This document contains no calculations or measurements, only machine-learned estimates of what each named method would give. Some random noise has been added.

Going by ML-predicted r²SCAN, the interface segregation energy (referenced to the dopant inside the semiconductor, negative if the best interface site attracts it) for Ge occupying one Si site located at the Si(111)/Li boundary (remark: an idealized interface) should be -0.20 eV.
For the segregation energy (energy change on moving the dopant from inside the semiconductor to its most stable interface site) for the Na interstitial at the interface of SiGe(001) with an overlayer of RhO$_{2}$ (remark: an idealized interface), the ML-predicted r²SCAN value is -3.8 eV.
With ML-predicted r²SCAN, the segregation energy (best interface site versus semiconductor bulk, negative values favour pile-up) for Be substituting for Si in the interfacial region of Ni$_{2}$Ga$_{3}$/Si(001) (remark: an idealized interface) is -2.2 eV.
The segregation energy per dopant atom obtained with ML-predicted r²SCAN for the IrSi/SiGe(110) interface with C on a host lattice site (remark: an idealized interface) is about -0.5 eV.
